ML estimates for known or invented materials (not calculations):

Mg32CrHf7O40 in P2/m / ML-r2SCANh / formation energy: -3.00 eV atom⁻¹